# Predictions of a model fitted to DFT for known or invented materials (not first-principles results)

Compound; Symmetry; Functional; Remark; Result
Ba2Sr3In4; P-3m1, trigonal; ML-r2SCAN; -; free-carrier plasma frequency 2.76 eV
HoNbS4; P2/c, monoclinic; ML-r2SCAN; without LO-TO splitting; maximum zone-center phonon frequency (no LO-TO splitting) 419 cm^-1